The following values are all machine-learning estimates of the named functional's results, rather than calculations or measurements. Some random noise has been added.

The ML-estimated HSE06 result for the binding energy (neutral defects, energy released on pairing) of the complex formed by carbon at an interstitial site and titanium at an interstitial site in As1 Ga1 is 2.6 eV.
For Ge-site Cr next to Ge-site Na in α-quartz germanium dioxide, ML-estimated HSE06 gives the complex binding energy for neutral defects (energy cost of separating the pair) as 2.38 eV.
Our ML-estimated HSE06 estimate of the pair binding energy (neutral defects, positive = bound) for the Pt-H pair (Pt<sub>i</sub>–H<sub>i</sub>) in α-tin(II) oxide is 1.79 eV.
The ML-estimated HSE06 result for the binding energy (positive means attraction) for neutral pair from neutral constituents of Zn on B's site next to interstitial Hf in BN (F-43m) is 5.5 eV.
ML-estimated HSE06 | a Se substitutional on O next to the Au interstitial (Se_O–Au_i) in rutile tin dioxide | binding energy of the complex (neutral pair from neutral constituents, positive = bound) | 1.0 eV
Q: What is the ML-estimated HSE06 binding energy (positive if they attract) (between neutral defects) for a carbon dopant on a molybdenum site complexed with a rhenium dopant on a molybdenum site (C_Mo–Re_Mo) in 2H-MoS2? A: 0.47 eV.
Within ML-estimated HSE06, the pair binding strength (energy by which the neutral pair lies below its separate neutral constituents) for the Bi-on-Mo substitution and vanadium on the Te sublattice in adjacent positions in the MoTe2 monolayer lattice comes to 2.05 eV.
In ML-estimated HSE06, the E$_b$ (neutral defects, positive means attraction) associated with an aluminum–scandium defect pair (Al$_\text{Cd}$–Sc$_\text{i}$) in zinc-blende CdTe (F$\bar{4}$3m) is about 0.5 eV.
For a system consisting of a nearest-neighbor O_i–Ta_La pair in rhombohedral LaAlO3, the ML-estimated HSE06 pairing energy (neutral defects, isolated defects minus complex) is 6.5 eV.
In this work, the binding energy of the complex (neutral pair from neutral constituents, positive means attraction) for Al on Si's site next to Nb on Si's site in HfSiO4 (I41/amd) at the ML-estimated HSE06 level is 5.7 eV.
Checked the ML-estimated HSE06 binding energy (positive if they attract) (between neutral defects) for the (S_{i}–Zr_{Ga}) defect complex in CuAu-type In0.5Ga0.5As (alloy with ordered site occupancy) and got about 1.3 eV.
Within the ML-estimated HSE06 approximation, the binding energy (positive if they attract) (between neutral defects) for a defect pair of a copper-on-boron substitution and a bismuth-on-boron substitution in h-boron nitride takes the value 4.5 eV.
The value we adopt for the ML-estimated HSE06 Eb for neutral defects (positive if bound) of the Al_Hf-Sb_O associate in zircon-type HfSiO4 is 3.24 eV.
For reference, the ML-estimated HSE06 E_bind (neutral defects, positive = bound) for Be on Si's site next to Te on C's site in 4H-SiC (P63mc) is 5.2 eV.
For the binding energy of the complex (neutral pair from neutral constituents, isolated defects minus complex) of Bi on F's site next to Sb on Ca's site in CaF2 (Fm-3m), ML-estimated HSE06 yields 4.7 eV.
ML-estimated HSE06 complex binding energy (neutral pair from neutral constituents, positive = bound) for a vacancy of Al next to Ge on Al's site in theta-Al2O3 (C2/m): about 5.4 eV.
The ML-estimated HSE06 prediction for the binding energy (positive if they attract) (between neutral defects) of P on Zr's site next to interstitial Na in ZrSiO4 (I41/amd) is about 3.2 eV.
We consider a defect pair of a vacancy on the oxygen sublattice and copper in an interstitial position in hafnium zirconate (HfZrO$_4$) (Pc, alloy in an ordered configuration), for which the ML-estimated HSE06 binding energy E$_b$ (> 0 is attractive) for neutral pair from neutral constituents is about 1.38 eV.
